Estimates, from a fitted model

# ML-estimated bandgap [eV]; ML-estimated ΔH_f [eV/atom]; ML-estimated thermal conductivity [W/(m K)]; ML-estimated shear modulus [GPa]; ML-estimated Debye temperature [K]
Tb8Ga2Fe2TeSe20: 0.90 -1.48 0.9 27 230
NaSc0.6B0.4Se2O6: 5.16 -1.80 1.5 22 330
BaAsPt0.75Te2.25 (P2_12_12_1): 0.48 -0.90 0.57 18 170
Fe0.9Ni0.1PS3: 1.44 -0.48 4.0 19 260
RbBiSeS: 1.11 -0.80 0.66 20 190
Sn0.24Ge0.76S: 1.43 -0.40 1.0 20 250
ordered Mg0.5Hg0.5S: 2.49 -0.93 1.6 17 210
Bi1.9Ga0.1Se3: 0.64 -0.33 0.70 18 170